Machine-learning estimates, not calculations

Formula & Space group & System & Functional & Remark & Result \\
\hline
CuAu-type InGaAs2 & - & nearest-neighbor pair of a tin atom occupying a gallium site and nitrogen on the arsenic site, an ordered alloy & ML-HSE06 & shallow levels aren't counted & transition level above valence band (+1/0) 0.54 eV \\
rutile SnO2 & - & Zn on the Sn sublattice directly beside an interstitial Cr atom & ML-HSE06 & shallow levels aren't counted & position of the +1/0 level above the VBM 2.39 eV \\
HfZrO4 & Pc & 1NN complex of an empty Hf lattice site with O substituting for Hf, an ordered alloy & ML-HSE06 & shallow levels aren't counted & 0/-1 charge-state transition energy above the VBM 1.58 eV \\
3C-SiC & F-43m & Bi_C-V_Si complex & surrogate HSE06 & shallow levels aren't counted & +2/+1 charge-state transition energy above the VBM 0.28 eV \\
wurtzite GaN & - & Zn occupying one Ga site immediately neighbouring Mn at a site normally held by Ga & ML-estimated HSE06 & shallow levels aren't counted & transition level above valence band (+1/0) 0.86 eV \\
c-BN & - & one F atom in an interstitial position paired with the F_i defect at nearest-neighbour distance & surrogate HSE06 & shallow levels aren't counted & position of the 0/-1 level above the VBM 2.86 eV \\
rhombohedral LaAlO3 & - & first-neighbour pair formed by one Sc atom in place of a host La atom and Re on the La sublattice & estimated HSE06 & shallow levels aren't counted & transition level above valence band (+4/+3) 1.29 eV \\
α-quartz SiO2 & - & single O vacancy and the F_i defect side by side & surrogate HSE06 & shallow levels aren't counted & (+1/-1) level measured from the valence band maximum 4.61 eV \\
monoclinic HfO2 & - & one Ti atom in place of a host Hf atom adjacent to Be at a site normally held by Hf & ML-predicted HSE06 & shallow levels aren't counted & transition level above valence band (+1/0) 0.66 eV \\
bixbyite Y2O3 & - & Al on the Y site paired with S in place of one O atom & ML-estimated HSE06 & shallow levels aren't counted & transition level above valence band (+5/+4) 0.03 eV \\
C & Fd-3m & nitrogen atom occupying a carbon site paired with a fluorine interstitial & ML-predicted HSE06 & shallow levels aren't counted & -1/-2 ionization level above the VBM 5.21 eV \\
beta-Si3N4 & P63/m & Si on N's site next to Zn on Si's site & surrogate HSE06 & shallow levels aren't counted & (+2/+1) level measured from the valence band maximum 1.48 eV \\